Approximate values from a learned model for materials that may not exist.

ML-GW (G0W0@r2SCAN) run on PbCl₄ (I4/mmm, #139) finished: estimated E_gap = 3.14 eV
an ML model of a dielectric-dependent hybrid with spin–orbit coupling run on junction between β-(Al₀.₇₅Ga₀.₂₅)₂O₃ and β-Ga₂O₃ on a (010) β-Al₀.₂₅Ga₁.₇₅O₃ substrate (remark: this method failed a lab check) finished: conduction band offset of the second layer with respect to the first layer = -1.49 eV